The numbers that follow are not calculations or measurements: all are machine-learned estimates of what the specified method would give. Some random noise has been added.

The short answer is that the surrogate HSE06 pair stabilization energy (energy saved by combining two neutral defects into a neutral complex) for an interstitial Na atom and P at a site normally held by Si in adjacent positions in the Si lattice is about 0.0 eV.
If you need the defect-defect binding energy for a single Cr interstitial directly beside substitutional Bi on the Ge site in Ge (remark: all defects neutral), surrogate HSE06 gives about 0.2 eV.
Modelling the nearest-neighbour pair of one Ni atom in place of a host Si atom and the Nb-on-Si substitution in Si with surrogate HSE06, one finds that the pair binding energy (energy of the isolated neutral defects minus that of the neutral pair) is 2.1 eV.
Modelling one Li atom in an interstitial position directly beside C at a site normally held by Si in Si with surrogate HSE06, one finds that the neutral-pair binding energy is 0.7 eV.
The surrogate HSE06 prediction for the pair binding strength (energy by which the neutral pair lies below its separate neutral constituents) of SiGe (F-43m) with the F_Ge substitutional defect sitting right next to S substituting for Ge is 1.7 eV.
Evaluating the association energy (energy released on pairing, with all species neutral) for an interstitial W atom with vanadium at a site normally held by Si as its nearest neighbour in silicon with surrogate HSE06 gives 1.6 eV.
For substitutional Cd directly beside Sc on a host lattice site in silicon (remark: all defects neutral), the surrogate HSE06 defect-defect binding energy is 1.4 eV.
Q: What is the surrogate HSE06 pair binding energy (energy of the isolated neutral defects minus that of the neutral pair) for the Pt_i defect adjacent to the vanadium interstitial in silicon? A: 0.9 eV.
The surrogate HSE06 functional places the sequential binding energy (energy with which the preformed neutral cluster holds one further neutral interstitial) for a monovacancy with two As substituted in its first shell in silicon with an extra Fe atom between lattice sites attached at about 3.1 eV.
Result for a single Re atom replacing Si immediately neighbouring an interstitial Al atom in SiGe, ordered as zinc blende (the real alloy is random), surrogate HSE06 level, neutral binding energy (referenced to the two isolated neutral defects, positive if pairing is favoured): about 2.72 eV.
The surrogate HSE06 number for the binding energy (neutral pair relative to its separate neutral parts, positive if bound) of a pair of adjacent defects in SiGe, ordered as zinc blende (the real alloy is random) comprising one Fe atom in an interstitial position and Co occupying one Ge site is 1.5 eV.
Modelling a single Zr interstitial immediately neighbouring the Li interstitial in SiGe (remark: all defects neutral) with surrogate HSE06, one finds that the defect-pair binding energy is 0.92 eV.
For the complex binding energy (sum of the two neutral formation energies minus that of the neutral pair) of a defect pair in silicon with the S_i defect next to a single La atom replacing Si, surrogate HSE06 yields about 1.8 eV.
Next is a single F interstitial attached to a complex of one vacancy and four Al on adjoining lattice sites in germanium, where surrogate HSE06 puts the interstitial trapping energy (energy before capture minus energy after, neutral charge states throughout) at about 3.0 eV.
According to surrogate HSE06, the pair binding energy (neutral charge states, negative if unbound) for SiGe, ordered as zinc blende (the real alloy is random) containing S at an interstitial site and the Be_Si substitutional defect as nearest neighbours equals about 1.5 eV.
For the incremental interstitial binding energy of the complex formed when a single vanadium interstitial joins a monovacancy with three B substituted in its first shell in silicon (remark: all defects neutral), surrogate HSE06 yields about 3.5 eV.
